Machine-learning estimates, not calculations

Task: estimate the estimated DFT (r2SCAN) result for Fe(i) migration in rhombohedral Al2O3 (space group #167) (corundum, neutral).
Answer: migration barrier 2.17 eV

Task: estimate the estimated hybrid DFT (HSE06) result for Va(Zr)-mediated As(Zr) diffusion in tetragonal ZrO2 (space group #137) (tetragonal, -3 charge state).
Answer: migration barrier 3.09 eV

Q: What does ML-estimated hybrid DFT (HSE06) give for Br(i) migration in cubic AlAs (space group #216) (zinc-blende, -1 charge state)?
A: The migration barrier is 1.06 eV.

Task: estimate the ML-predicted hybrid DFT (HSE06) result for Ge migration by the interstitial mechanism in Y2O3 (space group Ia-3) (bixbyite, charge +2).
Answer: migration barrier 1.5 eV

Q: What does estimated DFT (r2SCAN) give for Nb(i) migration in tetragonal HfSiO4 (space group #141) (zircon-type, +2 charge state)?
A: The migration barrier is 0.52 eV.

Task: estimate the ML-DFT (r2SCAN) result for W(i) migration in orthorhombic Si2N2O (space group #36) (orthorhombic, +1 charge state).
Answer: migration barrier 0.84 eV

Task: estimate the ML-predicted hybrid DFT (HSE06) result for Sb(i) migration in hexagonal AlN (space group #186) (wurtzite, +3 charge state).
Answer: migration barrier 2.01 eV

Task: estimate the ML-estimated hybrid DFT (HSE06) result for F(i) migration in tetragonal TiO2 (space group #136) (rutile, -1 charge state).
Answer: migration barrier 0.61 eV